Surrogate-model predictions

## bulk 2H-WSe2, cadmium on the tungsten site next to rhenium replacing a tungsten atom
ML-HSE06 results
energy gain upon Cd_W(-1) + Re_W(+1) → Cd_W–Re_W(0): 0.62 eV

## wurtzite GaN, interstitial Li next to interstitial Mn
ML-HSE06 results
fixed-charge binding energy for Li_i(+1) + Mn_i(0) → Li_i–Mn_i(+1): 0.27 eV

## 4H-SiC, nearest-neighbor pair of substitutional Mg on the Si sublattice and Bi at a C site
ML-estimated HSE06 results
binding energy (attraction positive) for Bi_C(+1) + Mg_Si(+1) → Bi_C–Mg_Si(+2): 2.07 eV

## silicon, Pd on the Si sublattice immediately neighbouring Cr at an interstitial site
ML-estimated HSE06 results
equilibrium binding energy at the conduction band's bottom: 1.35 eV

## α-SnO [P4/nmm], nearest-neighbor pair of a Ti atom occupying a Sn site and substitutional Si on the O sublattice
ML-predicted HSE06 results
binding energy of the complex formed via Si_O(+4) + Ti_Sn(0) → Si_O–Ti_Sn(+4): 0.61 eV

## cassiterite (SnO2), Ag_Sn-Al_Sn complex
ML-estimated HSE06 results
binding energy with pair and constituents neutral: 1 eV

## beta-Ga2O3 [C2/m], substitutional Ag on the Ga site directly beside the Zn_Ga substitutional defect
estimated HSE06 results
binding energy of the pair in charge state 0: 0.53 eV

## monoclinic HfO2, nearest-neighbor pair of Re on the Hf site and a C_O substitution
estimated HSE06 results
reaction energy gain for C_O(+6) + Re_Hf(+2) → C_O–Re_Hf(+8): -2.4 eV

## quartz-type GeO2, Zr atom occupying a Ge site beside Si substituting for Ge
ML-HSE06 results
binding energy (positive if they attract) (Si_Ge(0) + Zr_Ge(0) → Si_Ge–Zr_Ge(0)): 0.06 eV

## quartz (SiO2) [P3221], B-on-Si substitution immediately neighbouring As substituting for Si
surrogate HSE06 results
binding energy in the neutral charge state: 3.99 eV

## zinc-blende SiGe, boron in place of one silicon atom next to palladium at a germanium site, an ordered alloy
ML-HSE06 results
binding energy in the neutral charge state: 0.6 eV

## diamond, one Al atom in place of a host C atom as a nearest neighbour of K at an interstitial site
estimated HSE06 results
association energy for Al_C(0) + K_i(+1) → Al_C–K_i(+1): 0.85 eV